Machine-learning estimates, not calculations

Formula; Functional; Remark; Work of separation [J/m²]
strontium oxide (100)/praseodymium oxyiodide (001) stack; ML-r2SCAN+rVV10; -; 0.21
I41/amd TiO2(101) on Fm-3m NaBr(110); ML-r2SCAN+rVV10; -; 0.41
molybdenum (110)/Bi2Te2S (0001) stack; ML-r2SCAN+rVV10; this method failed a lab check: work of separation; 1.7
F-43m BN(110) on Fm-3m CaO(100); ML-r2SCAN+rVV10; -; 0.58
LiPb (11-20)/Sr3SiO (010) stack; ML-r2SCAN+rVV10; this method failed a lab check: work of separation; 0.82
ZrIr3 (100)/zirconium trialuminide (001) stack; ML-r2SCAN+rVV10; -; 7.06
I4/mmm TiGa3(001) on P213 FeSi(100); ML-r2SCAN+rVV10; this method failed a lab check: work of separation; 3.74
ruthenium disulfide (100)/strontium titanate (110) stack; ML-r2SCAN+rVV10; -; 1.07
lanthanum tantalate (001)/sodium selenide (110) stack; ML-r2SCAN+rVV10; -; 0.63
Pm-3m HfRu(100) on I-42d AgAlTe2(110); ML-r2SCAN+rVV10; this method failed a lab check: work of separation; 2.48
ruthenium dioxide (110)/TaRu (101) stack; ML-r2SCAN+rVV10; -; 4.32
tetrapalladium sulfide (100)/Ti3Se4 (10-10) stack; ML-r2SCAN+rVV10; -; 2.33
P-4m2 AlGaAs2(100) [zincblende (110)] on P63mc PbI2(0001) [4H polytype]; ML-r2SCAN+rVV10; -; 0.19
Hf3Si2 (100)/rubidium bromide (110) stack; ML-r2SCAN+rVV10; this method failed a lab check: work of separation; 0.91
Pm-3m YAg(111) on P63/mmc Tc(0001); ML-r2SCAN+rVV10; -; 3.14
palladium (100)/calcium hydride chloride (001) stack; ML-r2SCAN+rVV10; this method failed a lab check: work of separation; 0.68
titanium disilicide (001) (Fddd)/palladium (111) stack; ML-r2SCAN+rVV10; -; 4.93
FeNi3 (100)/ScRh3 (100) stack; ML-r2SCAN+rVV10; -; 4.93
Ta2Se (001)/calcium hydride bromide (001) stack; ML-r2SCAN+rVV10; this method failed a lab check: work of separation; 0.25
ScNi2 (111)/magnesium iodide (0001) stack; ML-r2SCAN+rVV10; this method failed a lab check: work of separation; 0.48
niobium diselenide (0001)/Sc3InN (110) stack; ML-r2SCAN+rVV10; -; 2.26
Fm-3m YH2(111) on 6H SiC(0001)B; ML-r2SCAN+rVV10; this method failed a lab check: work of separation; 3
Ni3Sn4 (001)/tantalum disilicide (0001) stack; ML-r2SCAN+rVV10; -; 2.78
niobium-germanium (110)/bismuth diselenide (100) stack; ML-r2SCAN+rVV10; this method failed a lab check: work of separation; 3.53